{"formula": "Cr2IrSe5", "sg": "P2_1/m, monoclinic", "xc": "ML-r²SCAN+rVV10", "cohesive energy E_c [eV per atom]": 4.2}
{"formula": "Ca4Cu4Si3", "sg": "Cmcm, orthorhombic", "xc": "ML-r2SCAN meta-GGA", "cohesive energy E_c [eV per atom]": 3.8}